Estimates for ideal, clean interfaces

Crystal & Method & Remark & Separation work [J m-2] \\
\hline
R32 Ni$_{3}$Se$_{2}$ (10-11) on R-3m PdCoO$_{2}$ (0001) & surrogate r2SCAN+rVV10 & - & 2.99 \\
I-42m Cu$_{2}$HgGeS$_{4}$ (001) on P4/nmm PrOCl (001) & surrogate r2SCAN+rVV10 & - & 0.45 \\
Fd-3m ZrW$_{2}$ (110) on Ibam Ba$_{2}$ZnBi$_{2}$ (011) & surrogate r2SCAN+rVV10 & this method failed a lab check: work of separation & 2.05 \\
Cmcm HfTe$_{5}$ (010) on I4/mcm Ni$_{2}$B (101) & surrogate r2SCAN+rVV10 & - & 1.09 \\
Fm-3m DyH2(111) on Im-3m K(110) & surrogate r2SCAN+rVV10 & - & 0.49 \\
Cmcm CaAg(001) on Pm-3m ScPd3(111) & surrogate r2SCAN+rVV10 & - & 2.35 \\
Im-3m Fe(110) on Cmcm CrB(010) & surrogate r2SCAN+rVV10 & - & 5.85 \\
P6$_{3}$/mmc Cr$_{2}$AlC (0001) on R32 Ni$_{3}$S$_{2}$ (21-31) & surrogate r2SCAN+rVV10 & - & 3.16 \\
Fm-3m Yb (111) on Pm-3n Mo$_{3}$Ge (110) & surrogate r2SCAN+rVV10 & - & 2.68 \\
Fm-3m LaMg$_{3}$ (111) on P6$_{3}$/mmc Ti (10-10) & surrogate r2SCAN+rVV10 & - & 2.76 \\
P-62m TaN(10-10) on Pmn21 Cu2CdSiS4(110) & surrogate r2SCAN+rVV10 & this method failed a lab check: work of separation & 1.91 \\
Fd-3m PrMg$_{2}$ (111) on Fd-3m LaRh$_{2}$ (111) & surrogate r2SCAN+rVV10 & - & 2.39 \\